Predictions of a model fitted to DFT for real and hypothetical materials

ML-r2SCAN predicts that monoclinic Br3Ca4ClH4O4 in P2 (remark: without LO-TO splitting) has a highest phonon wavenumber at q = 0 (without LO–TO splitting) of 3775 cm^-1.

ML-r2SCAN gives Sr2SnGeS4 in Cmcm (remark: without LO-TO splitting) a highest phonon wavenumber at q = 0 (without LO–TO splitting) of 325 cm^-1.

ML-r²SCAN+rVV10 predicts that orthorhombic K3NbS4 in Pnma (remark: without LO-TO splitting) has a highest phonon wavenumber at q = 0 (without LO–TO splitting) of 460 cm^-1.

ML-r²SCANh predicts that BaSr7Sn8F48 in P312 (remark: without LO-TO splitting) has a highest phonon wavenumber at q = 0 (without LO–TO splitting) of 613 cm^-1.

ML-r2SCAN gives rhombohedral CsO8Sc3SiZn in R3 (remark: without LO-TO splitting) a highest phonon wavenumber at q = 0 (without LO–TO splitting) of 862 cm^-1.

ML-r2SCAN gives Ba2TaMoN5 in Cmc21 (remark: without LO-TO splitting) a highest phonon wavenumber at q = 0 (without LO–TO splitting) of 940 cm^-1.

ML-r2SCAN predicts that monoclinic Br6Na3Sc in P21/c (remark: without LO-TO splitting) has a highest phonon wavenumber at q = 0 (without LO–TO splitting) of 254 cm^-1.

ML-r²SCAN+rVV10 gives rhombohedral CoGeO3 in R-3 (remark: without LO-TO splitting) a highest phonon wavenumber at q = 0 (without LO–TO splitting) of 698 cm^-1.